Estimated by a model fitted to DFT

According to surrogate HSE06, P on C's site next to Zn on Si's site in 4H-SiC [P63mc] (remark: shallow levels aren't counted) has a donor level (+1/0) above E$_v$ of 0.09 eV.